# Output of a DFT surrogate for possibly hypothetical materials (not first-principles results)

Crystal  Space group  Case  Method  Remark  Result
77SiO2-23TiO2 glass (mol%)  -  -  an ML model of a learned potential  -  mass density (ρ) 2.41 g/cm^3
HfTiO4  P-1  Ga at the Ti position  ML-r2SCAN with HSE06 band edges  further charges may be stable  (0/1-) acceptor level above the valence band 1.03 eV
Hf8Fe2Ru3Rh3  P4/mmm  -  ML-DFT-PBEsol  -  incompressibility 200 GPa
amorphous Al80Si20 oxide  -  -  an ML model of a learned potential  -  mass density (ρ) 2.79 g/cm^3
Na2CuAlH7  C2/c  copper–aluminum anti-site defect pair, charge: 0  ML-DFT-r2SCAN  -  formation energy of a close antisite pair 1.19 eV
Cu2Sb on top of AlGaAs2(001)  -  -  ML-DFT-r2SCAN  -  interfacial energy γ 0.72 J m⁻²
Sb26Fe23Te51 glass  -  -  ML-r2SCAN+rVV10  a learned potential made the glass  mass density (ρ) 5.92 g/cm^3
50ZnO-33.7SiO2-12.8Ga2O3-3.5Al2O3 glass (mol%)  -  -  ML-r2SCAN+rVV10  a learned potential made the glass  mass density (ρ) 4.16 g/cm^3